Task: estimate the ML-r2SCAN+rVV10 with HSE06 band edges result for a Ta2Se contact to ML PdSe2 (remark: this method failed a lab check).
Answer: electron barrier 0.60 eV

Q: What does ML-r2SCAN+rVV10 with HSE06 band edges give for an Ag (111) contact to ML Sb2Te3 (remark: this method failed a lab check)?
A: The electron barrier is -0.32 eV.

Q: What does ML-r2SCAN+rVV10 with HSE06 band edges give for monolayer PtS2 on Ru(11-20) (remark: this method failed a lab check)?
A: The electron barrier is 1.82 eV.

Q: What does ML-r2SCAN+rVV10 with HSE06 band edges give for a HfTe2 contact to ML WSe2 (remark: this method failed a lab check)?
A: The electron barrier is 1.35 eV.

Q: What does ML-r2SCAN+rVV10 with HSE06 band edges give for a Sn (100) contact to ML GeSe (remark: this method failed a lab check)?
A: The electron barrier is 0.90 eV.

Task: estimate the ML-r2SCAN+rVV10 with HSE06 band edges result for a TaSe2 contact to ML PtTe2 (remark: this method failed a lab check).
Answer: electron barrier 0.98 eV

Task: estimate the ML-r2SCAN+rVV10 with HSE06 band edges result for monolayer GaS on TiN(100) (remark: this method failed a lab check).
Answer: electron barrier 0.23 eV

Q: What does ML-r2SCAN+rVV10 with HSE06 band edges give for a TiS2 contact to ML Bi2Se3 (remark: this method failed a lab check)?
A: The electron barrier is 0.35 eV.

Task: estimate the ML-r2SCAN+rVV10 with HSE06 band edges result for monolayer BiOCl on Tl(0001) (remark: this method failed a lab check).
Answer: electron barrier -0.42 eV

Q: What does ML-r2SCAN+rVV10 with HSE06 band edges give for a Pt3Sn (111) contact to ML GeS (remark: this method failed a lab check)?
A: The electron barrier is 1.18 eV.

Q: What does ML-r2SCAN+rVV10 with HSE06 band edges give for a 1T-TaSe2 contact to ML GaTe (remark: this method failed a lab check)?
A: The electron barrier is 1.27 eV.

Task: estimate the ML-r2SCAN+rVV10 with HSE06 band edges result for a Zn (0001) contact to ML phosphorene (remark: this method failed a lab check).
Answer: electron barrier 0.35 eV

Task: estimate the ML-r2SCAN+rVV10 with HSE06 band edges result for a Ti (11-20) contact to ML InSe (remark: this method failed a lab check).
Answer: electron barrier 0.97 eV

Q: What does ML-r2SCAN+rVV10 with HSE06 band edges give for an Ag (100) contact to ML MoTe2 (remark: this method failed a lab check)?
A: The electron barrier is 0.47 eV.

Task: estimate the ML-r2SCAN+rVV10 with HSE06 band edges result for a Hf (10-10) contact to ML MoSe2 (remark: this method failed a lab check).
Answer: electron barrier 0.87 eV

Q: What does ML-r2SCAN+rVV10 with HSE06 band edges give for a TiN (110) contact to ML h-BN (remark: this method failed a lab check)?
A: The electron barrier is 1.42 eV.

Q: What does ML-r2SCAN+rVV10 with HSE06 band edges give for an Au (111) contact to ML PtS2 (remark: this method failed a lab check)?
A: The electron barrier is 0.85 eV.

Q: What does ML-r2SCAN+rVV10 with HSE06 band edges give for a Pd (100) contact to ML antimonene (remark: this method failed a lab check)?
A: The electron barrier is 1.02 eV.

Q: What does ML-r2SCAN+rVV10 with HSE06 band edges give for a NiSi2 (110) contact to ML WSSe (S side down) (remark: this method failed a lab check)?
A: The electron barrier is 0.87 eV.

Task: estimate the ML-r2SCAN+rVV10 with HSE06 band edges result for a Ni (111) contact to ML PdS2 (remark: this method failed a lab check).
Answer: electron barrier 0.78 eV

Q: What does ML-r2SCAN+rVV10 with HSE06 band edges give for a Sn (100) contact to ML MoSSe (Se side down) (remark: this method failed a lab check)?
A: The electron barrier is 0.84 eV.

Q: What does ML-r2SCAN+rVV10 with HSE06 band edges give for monolayer Bi2Se3 on NiSi2(110) (remark: this method failed a lab check)?
A: The electron barrier is -0.69 eV.

Task: estimate the ML-r2SCAN+rVV10 with HSE06 band edges result for an Au (100) contact to ML GeS (remark: this method failed a lab check).
Answer: electron barrier 1.09 eV

Q: What does ML-r2SCAN+rVV10 with HSE06 band edges give for a Mo (110) contact to ML α-In2Se3 (octahedral In down) (remark: this method failed a lab check)?
A: The electron barrier is 0.19 eV.

Q: What does ML-r2SCAN+rVV10 with HSE06 band edges give for monolayer HfSe2 on Pd(111) (remark: this method failed a lab check)?
A: The electron barrier is 0.40 eV.

Task: estimate the ML-r2SCAN+rVV10 with HSE06 band edges result for monolayer antimonene on Ti(0001) (remark: this method failed a lab check).
Answer: electron barrier 0.84 eV

Task: estimate the ML-r2SCAN+rVV10 with HSE06 band edges result for a RhTe2 contact to ML PtSe2 (remark: this method failed a lab check).
Answer: electron barrier 0.83 eV

Task: estimate the ML-r2SCAN+rVV10 with HSE06 band edges result for a Nb (110) contact to ML ZrS2 (remark: this method failed a lab check).
Answer: electron barrier 0.60 eV

Q: What does ML-r2SCAN+rVV10 with HSE06 band edges give for a Pd (111) contact to ML BiOI (remark: this method failed a lab check)?
A: The electron barrier is -0.24 eV.

Q: What does ML-r2SCAN+rVV10 with HSE06 band edges give for a TiSe2 contact to ML MoSi2N4 (remark: this method failed a lab check)?
A: The electron barrier is 1.79 eV.

Task: estimate the ML-r2SCAN+rVV10 with HSE06 band edges result for a Ru (0001) contact to ML InSe (remark: this method failed a lab check).
Answer: electron barrier 0.46 eV

Q: What does ML-r2SCAN+rVV10 with HSE06 band edges give for a Pb (100) contact to ML GeS (remark: this method failed a lab check)?
A: The electron barrier is 0.88 eV.